{"compound": "monoclinic Zn2Si2As3P", "space_group": "C2, #5", "method": "ML-r²SCANh", "ΔEf [eV/atom]": -0.3}
{"compound": "RuAl/SiGe(110)", "method": "ML-r²SCAN with HSE06 band edges", "remark": "this method failed a lab check", "Ec − EF at the interface [eV]": 0.8}
{"compound": "tetragonal Sc12Nb2Al9Zn5Cu4", "space_group": "P4/mmm, #123", "method": "ML-DFT-r2SCAN", "plasma frequency ωp [eV]": 2.3}
{"compound": "Fe3Pt12Zn", "space_group": "P4/mmm", "method": "ML-DFT-r2SCAN", "plasma frequency ωp [eV]": 4.3}
{"compound": "monoclinic Na6Zn2O", "space_group": "C2/c, #15", "method": "ML-r²SCAN+rVV10", "ΔEf [eV/atom]": -0.4}
{"compound": "cubic K2Sn2Se3", "space_group": "P2_13, #198", "method": "ML-DFT-HSE06", "estimated band gap [eV]": 2.2}
{"compound": "La2Te3", "space_group": "R3m", "method": "ML-r²SCAN+rVV10", "valence-band hole effective mass [m0]": 0.7}
{"compound": "glassy La0.66Si0.23B0.11O1.615", "method": "ML-r²SCAN+rVV10", "remark": "a learned potential made the glass", "volumetric mass density [g/cc]": 5.3}
{"compound": "rhombohedral MgPrAsSe", "space_group": "R3m, #160", "system": "vacancy on the As sublattice", "method": "ML-r²SCAN+rVV10 with HSE06 band edges", "remark": "further charges may be stable; 4f levels left out", "(0/+1) defect level above the top of the valence band [eV]": 1.3}
{"compound": "monoclinic Ba8RhZn2", "space_group": "C2/m, #12", "system": "(111) slab", "method": "ML-r²SCAN+rVV10", "work function [eV]": 2.3}
{"compound": "interface of Zn0.25Cd0.75Se with In0.6875Ga0.3125As0.5P0.5 (substrate: Zn0.25Cd0.75Se(001))", "method": "ML-HSE06 + SOC", "remark": "this method failed a lab check", "ΔEc (In0.6875Ga0.3125As0.5P0.5 relative to Zn0.25Cd0.75Se) [eV]": 0.0}
{"compound": "monoclinic Zr2GeO6", "space_group": "C2/c, #15", "system": "(001) slab", "method": "ML-DFT-r2SCAN", "ionization potential (IP) [eV]": 7.5}
{"compound": "LaPd5 on diamond(110)", "method": "ML-DFT-r2SCAN", "interface energy [J/m^2]": 4.3}
{"compound": "amorphous Ge14Ga20Te66", "method": "an ML model of a learned potential", "volumetric mass density [g/cc]": 5.3}
{"compound": "monoclinic In2AlCrS6", "space_group": "C2/c, #15", "method": "ML-DFT-r2SCAN", "isotropic average of the lattice thermal conductivity tensor at 300 K without isotopic disorder (phonon Boltzmann equation, r2SCAN meta-GGA) [W m-1 K-1]": 4}
{"compound": "R-3m MoB2(10-14) on F-43m BN(100)", "method": "ML-r²SCAN+rVV10", "remark": "this method failed a lab check", "separation work [J/m^2]": 3.4}